Surrogate-model predictions for known or invented materials:

Cu2As on a N-terminated diamond (001) substrate by ML-r²SCAN with HSE06 band edges (remark: this method failed a lab check) -> electron barrier 3.28 eV
Hf4Al3Fe2 (C2/m) by ML-r²SCAN -> plasma frequency 2.20 eV
film of Ru (0001) (P63/mmc) on GeSe (100) (Pnma), fit 3 by ML-r²SCAN+rVV10 (remark: this method failed a lab check) -> work of separation 2.10 J/m²
AsFMgO2 (P21/m) by ML-r²SCAN+rVV10 -> formation energy -2.37 eV/atom
CuHo2O4 (I4/mmm) by ML-r²SCAN and HSE06 -> electronic permittivity 4.52
MgRh (Pm-3m), Rh–Mg exchange defect, charge: 0 by ML-r²SCAN -> energy to exchange two nearby atoms 1.99 eV
Au4Ga3Sr (P4212) by ML-r²SCAN -> formation energy -0.43 eV/atom
film of Ca4Sb2O (001) (I4/mmm) on GdAlO3 (110) (Pnma) by ML-r²SCAN+rVV10 (remark: this method failed a lab check) -> work of separation 1.05 J/m²